Learned estimates of DFT results for materials that may not exist (not calculations)

Calculations on KAl2SbO6 (space group #33) with ML-DD-r²SCANH yield a predicted band gap of 7.32 eV.
Calculations on PbDy2Te4 (space group #62) with ML-HSE06 (remark: 4f levels left out) yield a predicted band gap of 1.68 eV.
With ML-HSE06, we obtain for Na2NiRu2O6 (space group #12) a predicted band gap of 1.85 eV.
With ML-HSE06, we obtain for Li2CaSiO4 (space group #7) a predicted band gap of 6.75 eV.
Calculations on CaRa3Ti4O12 (space group I-42m) with ML-DD-RSH-CAM yield a predicted band gap of 4.29 eV.
Calculations on ordered Rb0.5Li0.5GaH4 (space group #148) with ML-HSE06 yield a predicted band gap of 6.21 eV.
Calculations on Sr2US4 (space group #55) with ML-HSE06 yield a predicted band gap of 2.38 eV.
Calculations on ordered Cs0.75Li0.25Ga4Ag3S8 (space group #99) with ML-HSE06 yield a predicted band gap of 2.29 eV.
Calculations on GaZrO(AsO4) (space group #14) with ML-HSE06 yield a predicted band gap of 4.95 eV.
Calculations on ordered CsAgHg0.5Zn0.5As (space group #12) with ML-HSE06 yield a predicted band gap of 1.42 eV.
Calculations on Y4RuCl4 (space group #15) with ML-HSE06 yield a predicted band gap of 1.00 eV.
With ML-HSE06, we obtain for Sc3AuO (space group #127) a predicted band gap of 0.00 eV.
With ML-HSE06, we obtain for Y2HfO5 (space group #63) a predicted band gap of 5.88 eV.
With ML-HSE06+D3, we obtain for Cs6Se2S (space group #157) a predicted band gap of 2.72 eV.
Calculations on ScRh2Se2 (space group #11) with ML-HSE06 yield a predicted band gap of 0.00 eV.
Calculations on ScMg2Ga3 (space group P4/mmm) with ML-HSE06 yield a predicted band gap of 0.00 eV.